Machine-learning estimates, not calculations

C on Ge's site next to interstitial Na in rutile GeO2 in P42/mnm was studied in ML-estimated HSE06, where its pair binding energy for a Fermi level at the conduction band's bottom equals 0.76 eV.
Interstitial K beside Fe on the Si site in α-quartz SiO2 was studied in surrogate HSE06, where its binding energy for all-neutral constituents equals 6.53 eV.
A nearest-neighbor pair of interstitial Mn and Hf in place of one Ga atom in wurtzite GaN was studied in surrogate HSE06, where its neutral binding energy equals 0.34 eV.
Within ML-estimated HSE06, iodine on the oxygen site next to yttrium substituting for hafnium in ferroelectric orthorhombic HfO2 is found to have a binding energy (positive if they attract) (I_O(-1) + Y_Hf(-1) → I_O–Y_Hf(-2)) of 0.24 eV.